Properties predicted by machine learning for possibly hypothetical materials (not first-principles results):

crystal  symmetry  system  theory  offset of occupied surface levels above the VB edge [eV]
Ni2SiTe4  Fd-3m  (111) surface  ML-r²SCAN+U  0.152
CaPt$_{2}$O$_{5}$  No. 55  (110) slab  ML-DFT-r2SCAN  0.443
barium monotelluride  No. 225  (210) slab  ML-r²SCAN+rVV10  0.226
ordered Sr$_{0.75}$Ba$_{0.25}$O  No. 65  (201) slab  ML-DFT-r2SCAN  0.180
Sn$_{2}$As$_{2}$O$_{7}$  No. 2  (010) slab  ML-DFT-r2SCAN  0.185
Ca$_{2}$YMg$_{4}$AgTe$_{5}$Se$_{3}$  No. 11  (001) slab  ML-r²SCAN+rVV10  0.186
thallium tetrachlorozincate  No. 62  (100) slab  ML-r²SCAN+rVV10  0.223
strontium manganese trioxide  No. 62  (100) slab  ML-r²SCAN+U  0.374
simmonsite Na$_{2}$LiAlF$_{6}$  -  (112) slab  ML-DFT-r2SCAN  0.90
Y$_{2}$AlInO$_{6}$  No. 14  (10$\bar{1}$) slab  ML-DFT-r2SCAN  0.377
SrCO3  Pnma  (101) surface  ML-DFT-r2SCAN  0.272
TiZr3O8  P-1  (10-2) surface  ML-DFT-r2SCAN  0.226
GdFe3O6  C2/c  (010) surface  ML-DFT-r2SCAN  0.293
AgSc$_{5}$S$_{8}$  No. 216  (210) slab  ML-DFT-r2SCAN  0.271
BaAs$_{2}$O$_{6}$  No. 14  (10$\bar{1}$) slab  ML-DFT-r2SCAN  0.254
cobaltic fluoride  No. 221  (210) slab  ML-DFT-r2SCAN  1.08
Ba$_{3}$In$_{4}$O$_{9}$  No. 155  (10$\bar{1}$4) slab  ML-DFT-r2SCAN  0.191
CuYO$_{2}$  No. 194  (10$\bar{1}$2) slab  ML-DFT-r2SCAN  0.316
Sr$_{3}$Zn$_{2}$CuO$_{6}$  No. 81  (101) slab  ML-DFT-r2SCAN  0.182
BaLaAgSe3  Cmcm  (010) surface  ML-r²SCAN+rVV10  0.184
ordered Mg$_{0.5}$Cd$_{0.5}$Se  No. 8  (100) slab  ML-r²SCAN+rVV10  0.218
KCeTe2  R-3m  (10-11) surface  ML-r²SCAN+rVV10  0.168
BeAl4O7  C2/c  (11-2) surface  ML-DFT-r2SCAN  0.91
BiAlTe3  Pnma  (100) surface  ML-r²SCAN+rVV10  0.161
BeAlCN$_{3}$  No. 9  (010) slab  ML-DFT-r2SCAN  0.342
MgAlF$_{5}$  No. 15  (10$\bar{2}$) slab  ML-DFT-r2SCAN  0.82
CdInGaTe$_{4}$  No. 82  (001) slab  ML-DFT-r2SCAN  0.207
Y$_{3}$FeBi$_{4}$O$_{12}$  No. 25  (100) slab  ML-DFT-r2SCAN  0.231
K$_{8}$SnMo$_{6}$O$_{24}$  No. 12  (010) slab  ML-DFT-r2SCAN  0.322
LiSn$_{2}$N$_{3}$  No. 36  (100) slab  ML-DFT-r2SCAN  0.183
FeAlCl5  Immm  (010) surface  ML-r²SCAN+U  0.282
SnSi$_{2}$As$_{3}$  No. 12  (001) slab  ML-r²SCAN+rVV10  0.126